Estimates, from a fitted model

# ML-estimated Debye θ [kelvins]; ML-estimated melting temperature [K]; ML-estimated highest phonon frequency [cm-1]; ML-estimated volume modulus [GPa]; ML-estimated thermal conductivity [W m⁻¹ K⁻¹]
CaOs4As12 = 350 1601 306 142 3.6
TiNiS = 435 1651 398 146 3.7
Nd3Al4Sn4 = 283 1414 282 68 19
LaSiAu (P63mc, No. 186) = 261 1705 289 93 5.2
Y3Ni4 = 269 1242 224 90 11
Zr3Rh4Si13 = 502 1728 440 158 15
Ta0.98V0.02 = 252 3113 191 197 49
NaBr0.85Cl0.15 = 230 984 167 21.5 2.0
Mo0.3Re4.7Si3 = 359 2236 463 285 11
AsFe2O5PY = 391 1398 906 94 2.5
H6C3Se2SO3Cl3 = 206 366 2998 10.9 1.2
K4CuTeS6 = 218 783 404 21.5 0.8
SrNiS2 = 333 1490 355 52 2.1
Cr5SiB2 = 697 2058 666 220 18
RbSmSe3Cd = 174 1352 204 26.8 1.0
Sc3H8 = 703 1264 1499 91 25
Sc0.98Y0.02N0.91 = 826 3187 422 218 18
CaNiAg = 258 1065 234 74 41
Ti3Al0.3Ge0.7 = 428 1830 360 121 5.0
Ti4Zn = 401 1553 271 105 15
GdNiSO = 291 1721 497 100 3.1
Al4FeCo6 = 526 1681 400 177 30
Cu0.012Na0.018TaS2 = 242 1639 413 57 7.9
CeAl0.9In0.1 = 238 1311 287 56 1.7
Sc2C3 = 733 2150 1230 161 10
Ti5TlSn2 = 293 1728 291 108 2.9
Ca2YTaO6 = 494 2642 784 150 2.9
YAgAs2 = 280 1383 205 85 18
W3Sb7 = 269 1544 231 123 6.4
P4/mbm Eu2SbPd2 = 189 1419 154 66 8
YBi12 = 116 608 122 39.7 6.3
LaAl0.31Ni4.69 = 370 1579 311 137 24